Surrogate-model predictions for real and hypothetical materials:

HgMnSr$_{10}$Se$_6$S$_6$ (P-1) by ML-r2SCAN+rVV10 → conduction-band effective mass 0.8 mₑ
TaPdBaKO$_6$ (P6$_3$mc) by ML-r2SCAN meta-GGA → conduction-band effective mass 1.2 mₑ
H$_{10}$Pb$_4$C$_4$BrCl (P-1) by ML-HSE06 with spin-orbit coupling where it matters → conduction-band effective mass 0.6 mₑ
Fe$_2$Cu$_3$ZnSb$_2$O$_{12}$ (P-1) by ML-r2SCAN+U → conduction-band effective mass 11 mₑ
MnNa$_3$Rb$_4$H$_9$ (Cmc2$_1$) by ML-r2SCAN meta-GGA → conduction-band effective mass 0.9 mₑ
In$_5$Rh$_5$Nb$_4$ (I-4) by ML-r2SCAN meta-GGA → conduction-band effective mass 0.7 mₑ
Be$_2$AgNa$_3$H$_8$ (P-3m1) by ML-r2SCAN meta-GGA → conduction-band effective mass 0.6 mₑ
USr$_2$Rb$_3$Se$_6$ (C2/m) by ML-r2SCAN+rVV10 → conduction-band effective mass 7 mₑ
KNa(BH4)2 (I-4m2) by ML-r2SCAN meta-GGA → conduction-band effective mass 0.7 mₑ
ZrMg$_6$O$_8$ (Fm-3m) by ML-r2SCAN meta-GGA → conduction-band effective mass 0.5 mₑ
BiZn$_2$RbO$_4$ (I-42m) by ML-r2SCAN meta-GGA → conduction-band effective mass 0.9 mₑ
ordered Mg$_{0.5}$Zn$_{0.5}$S (Pmn2$_1$) by ML-r2SCAN+rVV10 → conduction-band effective mass 0.25 mₑ
C$_6$H$_{16}$As$_2$O$_6$P$_2$Pb (C2/c) by ML-r2SCAN+rVV10 → conduction-band effective mass 1.8 mₑ
MgK$_2$Cl$_8$ (C2/m) by ML-r2SCAN+rVV10 → conduction-band effective mass 1.7 mₑ
GaSiPSe (R3m), carriers: electrons by ML-HSE06 with spin-orbit coupling where it matters, over all directions → conduction-band effective mass 0.4 mₑ
Ca$_2$CdRb$_3$Br$_9$ (P-3m1) by ML-r2SCAN meta-GGA → conduction-band effective mass 0.4 mₑ